| formula | space group | functional | direct absorption onset at α = 10 μm⁻¹ [eV] |
|---|---|---|---|
| NaNb3F8 | R-3m | ML-r²SCAN shifted to the HSE06 gap | 2.2 |
| MgAlZnSbN4 | Pc | ML-r²SCAN+rVV10 shifted to the HSE06 gap | 3.8 |
| CaHf2(CN2)2N2 | R-3m | ML-r²SCAN shifted to the HSE06 gap | 4.4 |
| Tl2CaPuO6 | Fm-3m | ML-r²SCAN shifted to the HSE06 gap+SOC | 3.6 |
| Cs2CaHgSe2 | Ibam | ML-r²SCAN+rVV10 shifted to the HSE06 gap | 2.9 |
| Rb4GdAsBr10 | I4mm | ML-r²SCAN+rVV10 shifted to the HSE06 gap | 4.2 |
| CsK(BH4)2 | R-3m | ML-r²SCAN shifted to the HSE06 gap | 7.5 |
| GePo2O6 | Pmna | ML-r²SCAN shifted to the HSE06 gap | 4.5 |